Estimates for ideal, clean interfaces

[estimated r²SCAN+rVV10] RbBr(100) grown on Y2Ge2O7(001): work of separation per unit area = 0.56 J/m^2
[estimated r²SCAN+rVV10] SrAl4O7(001) grown on CdZnTe2(100) [zincblende (110)]: work of separation per unit area = 1.06 J/m^2
[estimated r²SCAN+rVV10] Co2Al9(101) grown on ZnTe(110) (remark: this method failed a lab check: work of separation): work of separation per unit area = 1.06 J/m^2
[estimated r²SCAN+rVV10] Ni(100) grown on ThTe(110): work of separation per unit area = 3.18 J/m^2
[estimated r²SCAN+rVV10] MnAl(001) grown on KMgF3(100) (remark: this method failed a lab check: work of separation): work of separation per unit area = 0.73 J/m^2
[estimated r²SCAN+rVV10] Hf(0001) grown on Sc3InN(100): work of separation per unit area = 2.88 J/m^2
[estimated r²SCAN+rVV10] Ag2F(10-10) grown on HfGe2(010): work of separation per unit area = 2.44 J/m^2
[estimated r²SCAN+rVV10] Ru7B3(11-20) grown on ScPdSb(110) (remark: this method failed a lab check: work of separation): work of separation per unit area = 3.56 J/m^2
[estimated r²SCAN+rVV10] Zn(0001) on an anatase-type TiO2(101) substrate (remark: this method failed a lab check: a work of adhesion's change between two substrates): interface separation energy = 0.57 J/m^2
[estimated r²SCAN+rVV10] P-1 Te3SeO8(001) on F-43m CdS(110): work of separation per unit area = 0.22 J/m^2
[estimated r²SCAN+rVV10] Ru2Si(010) grown on MgF2(101) (remark: this method failed a lab check: work of separation): work of separation per unit area = 0.65 J/m^2
[estimated r²SCAN+rVV10] P-3m1 CaMg2Sb2(0001) on I4/mcm TlInSe2(100): work of separation per unit area = 0.4 J/m^2
[estimated r²SCAN+rVV10] Cs(100) grown on Ir3Ge7(100): work of separation per unit area = 1.42 J/m^2
[estimated r²SCAN+rVV10] R-3m KTbS2(0001) on F-43m BeS(111)B: work of separation per unit area = 0.38 J/m^2
[estimated r²SCAN+rVV10] Bi(0001) on a diamond-type C(001) substrate (remark: this method failed its lab check): interface separation energy = 0.69 J/m^2
[estimated r²SCAN+rVV10] La(111) on a diamond-type C(110) substrate (remark: this method failed its lab check): interface separation energy = 3.91 J/m^2
[estimated r²SCAN+rVV10] FeNi(101) grown on RbLaS2(10-14) (remark: this method failed a lab check: work of separation): work of separation per unit area = 1.17 J/m^2
[estimated r²SCAN+rVV10] tetragonal MoO2(001) grown on MoGe2(100): work of separation per unit area = 1.45 J/m^2
[estimated r²SCAN+rVV10] TiO2(100) [P4_2/mnm] grown on K2Se3(110): work of separation per unit area = 0.35 J/m^2
[estimated r²SCAN+rVV10] P4/mmm CuAu(110) on P6/mmm YGa2(10-11): work of separation per unit area = 2.69 J/m^2
[estimated r²SCAN+rVV10] K2Te(111) grown on Mg3Sb2(0001): work of separation per unit area = 0.68 J/m^2
[estimated r²SCAN+rVV10] Fe(110) on PbO(001) (litharge structure) (remark: this method failed a lab check: a work of adhesion's change between two substrates): interface separation energy = 1.08 J/m^2
[estimated r²SCAN+rVV10] Ge(100) grown on SrBi2Ta2O9(100): work of separation per unit area = 1.3 J/m^2
[estimated r²SCAN+rVV10] Pnma SnSe(100) on I4/mmm Ba2PbO4(112): work of separation per unit area = 0.96 J/m^2
[estimated r²SCAN+rVV10] Mo(110) grown on cubic C(111) (remark: this method failed a lab check: work of separation): work of separation per unit area = 5.87 J/m^2
[estimated r²SCAN+rVV10] CuPd(110) on a 4H-type SiC(10−10) substrate (remark: this method failed its lab check): interface separation energy = 3.14 J/m^2
[estimated r²SCAN+rVV10] P42/mnm MgF2(110) on P-4m2 CdZnTe2(112) [zincblende (110)]: work of separation per unit area = 0.53 J/m^2
[estimated r²SCAN+rVV10] HfB12(110) grown on RuTe2(110) (remark: this method failed a lab check: work of separation): work of separation per unit area = 2.04 J/m^2
[estimated r²SCAN+rVV10] HfB2(11-20) grown on Nb5N6(10-10): work of separation per unit area = 4.05 J/m^2
[estimated r²SCAN+rVV10] Ba3SnO(100) grown on NiSb(10-10): work of separation per unit area = 1.55 J/m^2
[estimated r²SCAN+rVV10] PtGe2(110) grown on AlF3(10-14) (remark: this method failed a lab check: work of separation): work of separation per unit area = 0.3 J/m^2
[estimated r²SCAN+rVV10] Zr5Te4(100) grown on HfMo2(110): work of separation per unit area = 2.11 J/m^2